Machine-learning estimates, not calculations

ML-predicted r²SCAN+rVV10 gives rhombohedral Sb(0001) on triclinic HfZrO₄(001) [baddeleyite (001)] (remark: this method failed a lab check: work of separation) a W_sep of 0.42 J/m².

ML-predicted r²SCAN+rVV10 predicts that fcc Cu(111) on rhombohedral AlF₃(011̄2) (remark: this method failed a lab check: work of separation) has a W_sep of 0.36 J/m².

ML-predicted r²SCAN+rVV10 predicts that cubic ZrRu(100) on fcc Pd(111) has a W_sep of 5.14 J/m².

ML-predicted r²SCAN+rVV10 gives B2 TbMg(100) on monoclinic TaSb₂(001) a W_sep of 2.97 J/m².